# Output of a DFT surrogate (not calculations)

We ran ML-HSE06+SOC on the junction between Si0.46875Ge0.53125 and Si0.09375Ge0.78125Sn0.125 grown on GaAs(001) (remark: this method failed a lab check) and found that its valence band offset Ev(Si0.46875Ge0.53125) − Ev(Si0.09375Ge0.78125Sn0.125) is -0.51 eV.
When the junction between In0.5Al0.5As and In0.25Al0.75As0.5Sb0.5 grown on GaAs0.75Sb0.25(001) is calculated with ML-HSE06+SOC (remark: this method failed a lab check), the valence band offset Ev(In0.5Al0.5As) − Ev(In0.25Al0.75As0.5Sb0.5) is -0.52 eV.
When the junction between In0.25Ga0.75Sb and GaAs0.0625Sb0.9375 grown on AlSb(001) is calculated with ML-HSE06+SOC (remark: this method failed a lab check), the valence band offset Ev(In0.25Ga0.75Sb) − Ev(GaAs0.0625Sb0.9375) is 0.01 eV.
When the junction between ZnTe and Al0.4375Ga0.5625As0.3125Sb0.6875 grown on InP(001) is calculated with ML-HSE06+SOC (remark: this method failed a lab check), the valence band offset Ev(ZnTe) − Ev(Al0.4375Ga0.5625As0.3125Sb0.6875) is -0.37 eV.
We ran ML-HSE06+SOC on the junction between Al0.5625Ga0.4375As and GaAs0.1875P0.8125 grown on GaAs(001) (remark: this method failed a lab check) and found that its valence band offset Ev(Al0.5625Ga0.4375As) − Ev(GaAs0.1875P0.8125) is -0.11 eV.
When the junction between GaAs0.5Sb0.5 and In0.5Al0.5As0.875Sb0.125 grown on InP(110) is calculated with ML-HSE06+SOC (remark: this method failed a lab check), the valence band offset Ev(GaAs0.5Sb0.5) − Ev(In0.5Al0.5As0.875Sb0.125) is 0.45 eV.
When the junction between Al0.4375Ga0.5625As0.9375Sb0.0625 and Al0.875Ga0.125As0.1875P0.8125 grown on InP(001) is calculated with ML-HSE06+SOC (remark: this method failed a lab check), the valence band offset Ev(Al0.4375Ga0.5625As0.9375Sb0.0625) − Ev(Al0.875Ga0.125As0.1875P0.8125) is 0.48 eV.
When the junction between In0.4375Al0.5625As and In0.75Al0.25As0.875Sb0.125 grown on GaAs(001) is calculated with ML-HSE06+SOC (remark: this method failed a lab check), the valence band offset Ev(In0.4375Al0.5625As) − Ev(In0.75Al0.25As0.875Sb0.125) is -0.51 eV.